Machine-learning estimates, not calculations

ML-hybrid DFT (HSE06) run on baddeleyite-type HfO2, nearest-neighbor B_Hf–Si_Hf pair finished: binding energy Eb for neutral pair from neutral constituents (isolated defects minus complex) = 1.04 eV
ML-predicted hybrid DFT (HSE06) run on 4H-SiC, nearest-neighbor Ga_Si–In_Si pair finished: binding energy Eb for Ga_Si^{-} + In_Si^{-} ⇌ (Ga_Si–In_Si)^{2-} (isolated defects minus complex) = -0.53 eV